Machine-learning estimates, not calculations

Within estimated DFT-r2SCAN, interstitial N ($\mathrm{N_{i}}$) diffusion in bixbyite Y$_2$O$_3$ (+3 charge state) is found to have a migration barrier of 0.97 eV.